Estimates, from a fitted model

Each compound, then its ML-estimated ΔH_f [eV per atom]
Si0.1993Sn0.7973Te, -0.28
Ba2NiO3, -2.35
Hf6P0.4N5, -1.84
cadmium germanide Cd2Ge, 0.01
Co3O26Rb3S6Se, -1.63
Ti-Ga-Fe compound Ti2GaFe3, -0.41
potassium neodymium oxide KNdO2, -2.93
Zr0.97Se1.9Ir0.1, -1.45
BiO0.82Se0.18I, -0.86
SDyFe10, -0.18
MnAs0.939Se0.029, -0.31
Se0.96Te0.04, 0.02
sodium thallium oxide Na4TlO5, -1.31
Rb3PrAs2, -0.81
lutetium sulfide LuS2 (space group P4_2/mnm), -1.87
potassium zirconium iodide KZr3I13, -1.13
Fe0.2046Ni0.8184Sb, -0.27
bismuth oxide Bi2O, -0.56
ClIPd, -0.43
Rh15Si4, -0.43
iridium sesquiselenide, -0.37
cerium nitride CeN2, -1.33
GeO7Sb4, -1.52
nickel manganese silicide Ni2MnSi, -0.44